In place of calculations or measurements, all entries below give a machine-learned model's estimate of what the named method would yield. Some random noise has been added.

With the ML-r2SCAN+rVV10 functional, the separation energy per unit area (after relaxation, impurity kept on the side that minimizes the energy) for Ag(111) on rock salt-type ZrN(001) with 11.5 atoms/nm² of N between them (remark: this method has passed no lab check, and failed one on pairs that react) works out to 0.95 J/m².
For Br substituting for O and Si substituting for Ga side by side in InGaZnO4 (P2/m), ML-HSE06 gives the pairing energy (isolated neutral defects minus neutral pair, positive if bound) as about 0.4 eV.
For a system consisting of the Ba-on-Ge substitution adjacent to one Co atom in place of a host Ge atom in germanium (remark: all defects neutral), the ML-HSE06 pairwise binding energy is about 1.40 eV.
For a defect pair in wurtzite BeO with a single Na interstitial next to one As atom in place of a host O atom, we find the ML-HSE06 binding energy (energy released when two neutral defects form a neutral pair) to be about 4.55 eV.
For the In-on-Si substitution at an interface site in the Ca5Ge3 (relaxed from COD 1525750)/Si(001) stack (remark: an idealized interface), the ML-r2SCAN segregation energy is -1.25 eV.
ML-HSE06 binding energy (neutral pair relative to its separate neutral parts, positive if bound) for a single P atom replacing Si paired with a single Mn interstitial at nearest-neighbour distance in SiGe: 0.4 eV.
The pair stabilization energy (energy saved by combining two neutral defects into a neutral complex) that ML-HSE06 assigns to H at a site normally held by Ge and a single Ni interstitial side by side in Ge (Fd-3m) is 2.6 eV.
The entry for the Cl interstitial attached to a vacancy decorated with two Te on adjacent substitutional sites in germanium records the ML-HSE06 trapping energy (energy released when the neutral cluster binds one more neutral interstitial) as 2.19 eV.
For Ag substituting for Ga directly beside interstitial C in β-Ga2O3, the ML-HSE06 neutral-pair binding energy (positive when the pair is more stable than its separate neutral parts) is 2.5 eV.
At the ML-HSE06 level, the binding energy (cost of moving the two defects far apart, all species neutral) for a complex of the Zr_i defect and the Sb_Si substitutional defect at nearest-neighbour separation in Si is 0.6 eV.
With ML-HSE06, the binding energy (cost of moving the two defects far apart, all species neutral) for a pair of adjacent defects in BAs (F-43m) comprising substitutional O on the As site and Se at a site normally held by As is about 1.3 eV.
The ML-r2SCAN functional places the relaxed work of adhesion for a layer of Co(0001) on a substrate of rock salt-type BaO(001) with B at a dose of 1.2e15 cm^-2 sandwiched between them (remark: not checked against measurements) at 2.67 J/m2.
[ML-HSE06] The defect-defect binding energy for the Zr interstitial and a single Cl atom replacing O in adjacent positions in the α-Al2O3 lattice (remark: all defects neutral) is about -1.25 eV.
